| Formula | Symmetry | Case | Theory | Remark | Result |
|---|---|---|---|---|---|
| La on InAs(110) | - | - | ML-r2SCAN | - | interface energy per unit area -3.90 J/m^2 |
| monolayer WSe2 on NbN(100) | - | - | ML-r2SCAN+rVV10 with HSE06 band edges | this method failed a lab check | barrier height Φ_Bn 0.32 eV |
| GeCoOsO6 | P312 | - | ML-HSE06 | - | predicted band-gap energy 1.65 eV |
| a-Hf₀.₈₁Ti₀.₁₃Al₀.₀₆Ox | - | - | ML-r2SCAN | a learned potential made the glass | total dielectric constant (electronic + ionic) 19.6 |
| Pd3Ta on amorphous Al2O3 with 2 O/nm² between them | - | - | ML-r2SCAN | a learned potential made the glass | work per unit area to separate the interface without relaxation 2.09 J/m^2 |
| CsPd₄As₁₂ (310) surface | Im3̄, #204 | - | ML-r2SCAN | - | surface energy σ 0.50 J/m^2 |
| Co(101̄0) (P6₃/mmc)/SnWO₄(100) (Pnna) interface | - | - | ML-r2SCAN+rVV10 | this method failed a lab check | interface separation energy 1.32 J/m^2 |
| La₂Si₂O₇ | P1̄, #2 | neutral O vacancy, O-rich limit | ML-r2SCAN | - | formation energy E_f 5.51 eV |
| DyTm₃Hg₄ (110) surface | Im3̄m, #229 | - | ML-r2SCAN | - | work function φ 3.75 eV |
| Cs₂RbFrP₂O₇ | C2/m, #12 | - | ML-r2SCAN | - | predicted band-gap energy 4.89 eV |
| a-Zr₀.₅₈P₀.₃Ti₀.₁₂Ox | - | - | ML-r2SCAN with HSE06's shift | a learned potential made the glass; this method failed a lab check | predicted Tauc band gap 4.55 eV |
| Bi(0001)/Hf-terminated SrHfO₃(101) interface | - | - | ML-r2SCAN+rVV10 with HSE06 band edges | - | barrier height Φ_Bn 3.20 eV |
| Zn(0001)/Ti-terminated Ti₃SiC₂(0001) interface | - | - | ML-r2SCAN+rVV10 | this method failed a lab check | work of interfacial separation per unit area 3.50 J/m^2 |
| Sr₂Nb₂O₇ | P2₁, #4 | - | ML-r2SCAN | - | electron effective mass m* 1.46 m_e |
| two-layer CoAs₂S₄ | - | - | ML-r2SCAN+rVV10 | this method failed a lab check | separation work 0.322 J/m^2 |
| Pt3Sn(111) on YF3(111) (β-YF3 structure) | - | - | ML-r2SCAN+rVV10 with HSE06 band edges | - | barrier height Φ_Bn 4.79 eV |
| Nd₃Bi₄AsO₉ | C2, #5 | Zr at the Nd position, growth conditions giving the lowest defect formation energy | ML-r2SCAN with HSE06 band edges | further charges may be stable | midgap formation energy 0.82 eV |
| a-Hf₀.₄₄Al₀.₃₇Ta₀.₁₉Ox | - | - | ML-r2SCAN+rVV10 | a learned potential made the glass | ρ 7.35 g/cm^3 |
| ZnGd₂O₄ | Fd3̄m, #227 | - | ML-HSE06 | - | predicted band-gap energy 3.89 eV |
| P-3m1 TiSe2(0001) on Ima2 Ba2In2O5(100) | - | - | ML-r2SCAN+rVV10 | this method failed a lab check | interface separation energy 0.88 J/m^2 |
| In₀.₁₈₇₅Ga₀.₈₁₂₅As₀.₈₁₂₅Sb₀.₁₈₇₅/HgₓMg₁₋ₓSe (x = 0.4375) heterojunction grown on GaSb(001) | - | - | ML-HSE06 + spin-orbit coupling | this method failed a lab check | conduction band offset ΔE_c (positive if lower in the first layer) 0.16 eV |
| GaTeBr | Pnnm, #58 | Ag interstitial | an ML model of the study of a defect (r2SCAN+rVV10, against HSE06's band edges) | further charges may be stable | mid-gap defect formation energy in the most favourable chemical-potential limit 0.93 eV |
| SrCuTeSe₃ | P2₁/m, #11 | - | ML-r2SCAN+rVV10 | without LO-TO splitting | highest-frequency Γ mode without LO–TO splitting 205 1/cm |
| LaAl₂Ga₃ | P6/mmm, #191 | - | ML-r2SCAN | - | incompressibility 73 GPa |